Task: estimate the ML-r2SCAN+rVV10 result for amorphous Ge42Sn27Ga26B5 oxide (remark: a learned potential made the glass).
Answer: formation energy relative to the pure elements -1.79 eV atom⁻¹

Task: estimate the ML-r2SCAN+rVV10 result for amorphous Ti-Ta-Ge-O (cation ratio Ti:Ta:Ge = 41:35:24) (remark: a learned potential made the glass).
Answer: formation energy relative to the pure elements -2.81 eV atom⁻¹

Q: What does ML-r2SCAN+rVV10 give for amorphous B:H (27 at.% H, mass density 2.102 g cm⁻³) (remark: a learned potential made the glass)?
A: The formation energy relative to the pure elements is 0.14 eV atom⁻¹.

Task: estimate the ML-r2SCAN+rVV10 result for amorphous Ge-Zn-O (cation ratio Ge:Zn = 53:47) (remark: a learned potential made the glass).
Answer: formation energy relative to the pure elements -1.69 eV atom⁻¹

Task: estimate the ML-r2SCAN+rVV10 result for amorphous tungsten-germanium-selenium (9 at.% W, 40 at.% Ge and 51 at.% Se) (remark: a learned potential made the glass).
Answer: formation energy relative to the pure elements -0.18 eV atom⁻¹

Task: estimate the ML-r2SCAN+rVV10 result for amorphous Sn-Al-Zn-O (cation ratio Sn:Al:Zn = 68:17:15) (remark: a learned potential made the glass).
Answer: formation energy relative to the pure elements -1.94 eV atom⁻¹

Task: estimate the ML-r²SCAN result for amorphous Nb58C42 (remark: a learned potential made the glass).
Answer: formation energy relative to the pure elements -0.32 eV atom⁻¹

Task: estimate the ML-r²SCAN result for amorphous Ca56Mg17Zr11Pt16 (remark: a learned potential made the glass).
Answer: formation energy relative to the pure elements -0.20 eV atom⁻¹

Task: estimate the ML-r2SCAN+rVV10 result for amorphous Si95Y5 oxide (remark: a learned potential made the glass).
Answer: formation energy relative to the pure elements -3.01 eV atom⁻¹

Task: estimate the ML-r2SCAN+rVV10 result for amorphous silicon-antimony-selenium-sulfur (37 at.% Si, 9 at.% Sb, 15 at.% Se and 39 at.% S) (remark: a learned potential made the glass).
Answer: formation energy relative to the pure elements -0.40 eV atom⁻¹

Task: estimate the ML-r2SCAN+rVV10 result for amorphous silicon-antimony-selenium (56 at.% Si, 17 at.% Sb and 27 at.% Se) (remark: a learned potential made the glass).
Answer: formation energy relative to the pure elements -0.02 eV atom⁻¹

Q: What does ML-r²SCAN give for amorphous tantalum-silicon-boron (55 at.% Ta, 10 at.% Si and 35 at.% B) (remark: a learned potential made the glass)?
A: The formation energy relative to the pure elements is -0.33 eV atom⁻¹.

Task: estimate the ML-r2SCAN+rVV10 result for amorphous Mg46Se34Te20 (remark: a learned potential made the glass).
Answer: formation energy relative to the pure elements -1.02 eV atom⁻¹

Task: estimate the ML-r2SCAN+rVV10 result for amorphous germanium-antimony-sulfur (29 at.% Ge, 20 at.% Sb and 51 at.% S) (remark: a learned potential made the glass).
Answer: formation energy relative to the pure elements -0.16 eV atom⁻¹

Task: estimate the ML-r2SCAN+rVV10 result for amorphous gallium-selenium (61 at.% Ga and 39 at.% Se) (remark: a learned potential made the glass).
Answer: formation energy relative to the pure elements -0.34 eV atom⁻¹

Task: estimate the ML-r2SCAN+rVV10 result for amorphous barium-antimony-sulfur (19 at.% Ba, 34 at.% Sb and 47 at.% S) (remark: a learned potential made the glass).
Answer: formation energy relative to the pure elements -0.78 eV atom⁻¹